Estimates, from a fitted model

# ML-estimated bulk modulus B [GPa]; ML-estimated volume per atom V₀ [Å³]
Ca₀.₂₅Ba₀.₇₅H₂ = 34.8 16.55
Tm₂Ir₂Se₀.₅₆O₆.₄₄ = 189 12.03
Br₄Te = 10.4 35.4
La₄O₉Pb₃ = 52 18.20
CuFeRh₂S₅ = 97 17.02
Sr2Os2O7 = 150 12.95
Li2AgRh = 78 14.07
AlS₁₀Zr₃ = 47.3 21.7
Zr₂.₂₆Sn₁.₇₄ = 110 22.0
CoTaY (Fm3̄m, no. 225) = 109 19.00
TiIO = 34.8 21.5
AsCo₄ErNb₂O₁₃ = 148 11.45
BaF₃Na = 55 15.58
CoLu₅Sr (P4/mmm, no. 123) = 42.9 28.9
CaH₄O₆Si₄ = 30.5 13.04
BaNaO₆Ti₂ = 139 12.20
CuNNi = 147 11.07
Pd₀.₄Ag₀.₆Cr₂O₄ = 169 10.90
Ga₂O₁₄Rb₂Si₅ = 54 14.84
Ba₂RbSe₉Si₂Ta = 25.2 29.1
BCuO (P4/nmm, no. 129) = 69 11.58
AgClF = 34.6 18.70
Tm0.1Nd0.9CoO2.985 (Pnma) = 180 10.79
Au₁₁Zr₉ = 147 19.22